Machine-learning estimates, not calculations

We ran ML-HSE06 on C(i) in charge state -2 in Si2N2O [Cmc21] (orthorhombic) and found that its long-range migration barrier is 2.15 eV.